Estimates for ideal, clean interfaces

{"formula": "hexagonal Ru(0001)/marcasite-type CuSe2(001) junction", "xc": "estimated r2SCAN+rVV10", "work of separation [J m⁻²]": 3.03}
{"formula": "fcc Pd(100)/cubic YSb(100) junction", "xc": "estimated r2SCAN+rVV10", "work of separation [J m⁻²]": 2.91}
{"formula": "cubic V3Sb(110)/tetragonal Hf2Si(211) junction", "xc": "estimated r2SCAN+rVV10", "work of separation [J m⁻²]": 4.33}
{"formula": "P6/mmm VB2(10-12) on C2/m Ga4GeO8(001)", "xc": "estimated r2SCAN+rVV10", "remark": "this method failed a lab check: work of separation", "work of separation [J m⁻²]": 2.94}
{"formula": "Pm-3m RuAl(111) on P-3m1 Ni2In3(01-11)", "xc": "estimated r2SCAN+rVV10", "work of separation [J m⁻²]": 3.3}
{"formula": "Fm-3m MgS(100) on R-3m NaYS2(10-14)", "xc": "estimated r2SCAN+rVV10", "work of separation [J m⁻²]": 0.45}
{"formula": "B2 VTc(100)/orthorhombic Sr3As4(110) junction", "xc": "estimated r2SCAN+rVV10", "remark": "this method failed a lab check: work of separation", "work of separation [J m⁻²]": 3.42}
{"formula": "rhombohedral NaBiO3(0001)/cubic CuBr(110) junction", "xc": "estimated r2SCAN+rVV10", "work of separation [J m⁻²]": 0.23}
{"formula": "orthorhombic K2PtS2(011)/tetragonal BaS3(100) junction", "xc": "estimated r2SCAN+rVV10", "work of separation [J m⁻²]": 0.37}
{"formula": "I4/mmm TiAl3(001) on C2/m Ga4GeO8(20-1)", "xc": "estimated r2SCAN+rVV10", "remark": "this method failed a lab check: work of separation", "work of separation [J m⁻²]": 1.17}
{"formula": "bcc Li(100)/orthorhombic InI(010) junction", "xc": "estimated r2SCAN+rVV10", "remark": "this method failed a lab check: work of separation", "work of separation [J m⁻²]": 0.63}
{"formula": "cubic BaF2(110)/monoclinic ZrSe3(001) junction", "xc": "estimated r2SCAN+rVV10", "work of separation [J m⁻²]": 0.25}
{"formula": "tetragonal CuAu(101)/tetragonal YPO4(100) junction", "xc": "estimated r2SCAN+rVV10", "remark": "this method failed a lab check: work of separation", "work of separation [J m⁻²]": 0.72}
{"formula": "α-W(110)/AlB2-type YSi2(10-11) junction", "xc": "estimated r2SCAN+rVV10", "work of separation [J m⁻²]": 3.75}
{"formula": "Pm-3m HfRu(110) on Pm-3m ScAl3(110)", "xc": "estimated r2SCAN+rVV10", "work of separation [J m⁻²]": 3.31}
{"formula": "tetragonal BaSe3(100)/rhombohedral Sb2TeSe2(0001) junction", "xc": "estimated r2SCAN+rVV10", "work of separation [J m⁻²]": 0.32}
{"formula": "I4/m Hf5Te4(110) on Pbam Bi2Al4O9(010)", "xc": "estimated r2SCAN+rVV10", "remark": "this method failed a lab check: work of separation", "work of separation [J m⁻²]": 1.14}
{"formula": "P-62m Pd2Si(10-10) on C2 Ni5Ge3(100)", "xc": "estimated r2SCAN+rVV10", "work of separation [J m⁻²]": 3.45}
{"formula": "P4/nmm LaCuOS(001) on P42/nmc HfO2(100)", "xc": "estimated r2SCAN+rVV10", "work of separation [J m⁻²]": 1.1}
{"formula": "Pnnm OsP2(010) on P63/mmc BN(0001)", "xc": "estimated r2SCAN+rVV10", "work of separation [J m⁻²]": 0.34}
{"formula": "trigonal ZrTe2(0001)/orthorhombic Al4CO4(110) junction", "xc": "estimated r2SCAN+rVV10", "remark": "this method failed a lab check: work of separation", "work of separation [J m⁻²]": 0.25}
{"formula": "trigonal Sc2C(0001)/cubic AcH2(111) junction", "xc": "estimated r2SCAN+rVV10", "work of separation [J m⁻²]": 1.56}
{"formula": "L12 NbRh3(100)/fluorite-type NiSi2(111) junction", "xc": "estimated r2SCAN+rVV10", "work of separation [J m⁻²]": 4.31}
{"formula": "L12 Ni3Si(110)/cubic Laves phase ScNi2(111) junction", "xc": "estimated r2SCAN+rVV10", "work of separation [J m⁻²]": 4.42}
{"formula": "A15 Nb3Au(110)/orthorhombic TiSi(110) junction", "xc": "estimated r2SCAN+rVV10", "work of separation [J m⁻²]": 4.8}
{"formula": "cubic Pd3Sn(100)/tetragonal KN3(112) junction", "xc": "estimated r2SCAN+rVV10", "remark": "this method failed a lab check: work of separation", "work of separation [J m⁻²]": 0.72}
{"formula": "orthorhombic Co2Si(001)/trigonal SrMg2Bi2(10-11) junction", "xc": "estimated r2SCAN+rVV10", "remark": "this method failed a lab check: work of separation", "work of separation [J m⁻²]": 1.39}
{"formula": "AgMg(110)/Ni2B(112) interface", "xc": "estimated r2SCAN+rVV10", "remark": "this method has passed no lab check, and failed one on pairs that react", "work of separation [J m⁻²]": 2.97}
{"formula": "monoclinic Ni5Ge3(110)/orthorhombic InGaN2(010) [wurtzite (10-10)] junction", "xc": "estimated r2SCAN+rVV10", "remark": "this method failed a lab check: work of separation", "work of separation [J m⁻²]": 2.74}
{"formula": "CsCl-type YbIn(100)/cubic Laves phase ZrW2(110) junction", "xc": "estimated r2SCAN+rVV10", "work of separation [J m⁻²]": 3.56}
{"formula": "rock-salt TbN(100)/monoclinic InNbO4(010) junction", "xc": "estimated r2SCAN+rVV10", "work of separation [J m⁻²]": 1.93}
{"formula": "fcc Ac(111)/tetragonal ScVO4(101) junction", "xc": "estimated r2SCAN+rVV10", "remark": "this method failed a lab check: work of separation", "work of separation [J m⁻²]": 1.9}